Approximate values from a learned model for real and hypothetical materials:

We ran ML-r²SCAN+rVV10 on Na₈Fr₂Te₅Cl₃₀ (space group P-1) and found that its predicted direct band gap is 3.16 eV.
We ran ML-HSE06 on Ba₄Ga₂Se₂S₅ (space group P4/mbm) and found that its predicted direct band gap is 3.36 eV.
We ran ML-r2SCAN on Na₅Nd₂ZnRuSeO₁₂ (space group C2) (remark: 4f levels left out) and found that its predicted direct band gap is 0.79 eV.
We ran ML-HSE06 on CaMn₃O₆ (space group R3) and found that its predicted direct band gap is 2.32 eV.
We ran ML-r2SCAN on CaScBMo5O10 (space group P41) and found that its predicted direct band gap is 1.05 eV.
We ran ML-GW (G0W0@r²SCAN) on BiTaO₄ (space group P2/c) and found that its predicted direct band gap is 4.51 eV.
When C₁₈H₁₃N₃O₃ (space group P-1) is calculated with ML-HSE06, the predicted direct band gap is 3.02 eV.
We ran ML-r2SCAN on Hf₃SnO₇ (space group P2₁/m) and found that its predicted direct band gap is 2.91 eV.
We ran ML-r²SCANh on Sn8Se5Te2 (space group I4/mmm) and found that its predicted direct band gap is 0.39 eV.
When SiAs (space group C2/m) is calculated with ML-r²SCAN+rVV10, the predicted direct band gap is 1.29 eV.
We ran ML-r²SCAN+rVV10 on Ca₂MgSbAs (space group Cmc2₁) and found that its predicted direct band gap is 1.39 eV.
We ran ML-HSE06 on Na₃LaY₂Se₆ (space group C2/m) and found that its predicted direct band gap is 3.26 eV.
We ran ML-r²SCAN+rVV10 on C₁₀H₂₂Cl₄N₂Pt (space group P2₁/c) and found that its predicted direct band gap is 2.57 eV.
We ran ML-r²SCAN+U on Mg₂MnO₄ (space group Pbam) and found that its predicted direct band gap is 2.47 eV.
When ScSi₂O₆ (space group C2/m) is calculated with ML-r²SCAN+U, the predicted direct band gap is 2.22 eV.
When NaTe₂V₃O₉ (space group P6₃/mmc) is calculated with ML-r²SCAN+U, the predicted direct band gap is 1.49 eV.